Estimated by a model fitted to DFT

Compound  Symmetry  System  Theory  Remark  Result
4H-silicon carbide  -  Li-F pair (Li$_{i}$–F$_{i}$)  ML-predicted HSE06  -  pairing energy for p-type limit, E$_F$ = E$_v$ (> 0 is attractive) 0.34 eV
beta-silicon nitride  -  Zr-C pair (Zr$_{Si}$–C$_{Si}$)  ML-predicted HSE06  -  pairing energy for (C$_{Si}$–Zr$_{Si}$)$^{×}$ formed from C$_{Si}^{×}$ + Zr$_{Si}^{×}$ (> 0 is attractive) 0.73 eV
GaN  P63mc  W migration by the interstitial mechanism, wurtzite, charge +4  ML-estimated r2SCAN  -  migration barrier 1.54 eV
rhombohedral perovskite lanthanum aluminate  -  Hf-C pair (Hf$_{Al}$–C$_{Al}$)  surrogate HSE06  -  pairing energy for (C$_{Al}$–Hf$_{Al}$)$^{••••}$ formed from C$_{Al}^{•••}$ + Hf$_{Al}^{•}$ (> 0 is attractive) -0.11 eV
α-Al2O3  R-3c  Mo on Al's site next to Zn on Al's site  ML-HSE06  shallow levels aren't counted  donor level (+/0) above E$_v$ 3.14 eV
o-hafnium oxide  Pca2$_1$  In-Al pair (In$_{Hf}$–Al$_{Hf}$)  ML-predicted HSE06  shallow levels aren't counted  transition level (0/2-) above E$_v$ 1.44 eV
rhombohedral yttrium oxyfluoride  -  As interstitial migration, 1- charge state  ML-HSE06  -  migration barrier 1.16 eV
2H-tungsten diselenide  -  C-Re pair (C$_{i}$–Re$_{W}$)  ML-estimated HSE06  -  pairing energy for (Re$_{W}$–C$_{i}$)$^{•}$ formed from Re$_{W}^{•}$ + C$_{i}^{×}$ (> 0 is attractive) 0.62 eV
monoclinic ZrO2  P21/c  interstitial H next to interstitial K  ML-predicted HSE06  -  pairing energy for neutral defects (> 0 is attractive) 2.66 eV
silicon-I  -  Pd-N pair (Pd$_{Si}$–N$_{Si}$)  ML-estimated HSE06  -  pairing energy for p-type limit, E$_F$ = E$_v$ (> 0 is attractive) 1.09 eV
h-BN  P63/mmc  C on B's site next to interstitial Na  ML-estimated HSE06  -  pairing energy for n-type limit, E$_F$ = E$_c$ (> 0 is attractive) 1.72 eV
anatase titanium dioxide  I4$_1$/amd  Zr-Mo pair (Zr$_{Ti}$–Mo$_{Ti}$)  estimated HSE06  -  pairing energy for (Mo$_{Ti}$–Zr$_{Ti}$)$^{••}$ formed from Mo$_{Ti}^{••}$ + Zr$_{Ti}^{×}$ (> 0 is attractive) -0.01 eV